{"compound": "Y3Au4Zn2", "space_group": "C2/m, no. 12", "method": "ML-r2SCAN", "plasma frequency [eV]": 4.52}
{"compound": "Sr2V2Ga", "space_group": "Immm, no. 71", "method": "ML-PBEsol", "formation enthalpy [eV per atom]": 0.09}
{"compound": "Ba2ZnCoO2Te2", "space_group": "P3m1, no. 156", "method": "ML-r2SCAN+rVV10", "predicted electronic band gap [eV]": 1.24}
{"compound": "SrAgSbF9", "space_group": "Pa-3, no. 205", "method": "ML-r2SCAN", "G-modulus [GPa]": 14.9}